Machine-learning estimates, not calculations

Compound; Theory; Remark; Work of separation [J/m²]
Fm-3m La(110) on Cmcm TiSi2(010); ML-r2SCAN+rVV10; -; 3
hexagonal Mn5Ge3(10-10)/pyrite CuS2(110) interface; ML-r2SCAN+rVV10; -; 2.2
Pb(001) deposited on Mo-terminated SrMoO3(001); ML-r2SCAN+rVV10; this method has passed no lab check, and failed one on pairs that react; 0.9
hexagonal NbSe2(0001)/hexagonal PtSn(10-11) interface; ML-r2SCAN+rVV10; -; 1.2
orthorhombic MoGe2(100)/MAX-phase Zr2InN(0001) interface; ML-r2SCAN+rVV10; -; 4
Pb(111) deposited on Bi2O3(010); ML-r2SCAN+rVV10; this method failed a lab check: a work of adhesion's change between two substrates; 0.5
simple cubic Po(100)/tetragonal NbAs(001) interface; ML-r2SCAN+rVV10; -; 2.9
cubic Ni3Ge(110)/orthorhombic LiC(011) interface; ML-r2SCAN+rVV10; this method failed a lab check: work of separation; 2.5